melt-quenched amorphous Sb–B–Te–Se (5 at.% Sb, 40 at.% B, 28 at.% Te and 27 at.% Se); ML-r2SCAN+rVV10 (remark: a learned potential made the glass); material density: 4.48 g/cm^3
AlAs0.875Sb0.125/In0.375Ga0.625As0.9375P0.0625 on GaSb(001); ML-HSE06+SOC (remark: this method failed a lab check); valence-band edge of the first layer above that of the second layer: -0.29 eV
Cl12ORe2 (P21/m); ML-HSE; estimated band gap: 1.69 eV
Al2K2STe3 (C2), (001) face; ML-r2SCAN+rVV10; E_vac − E_VBM: 4.96 eV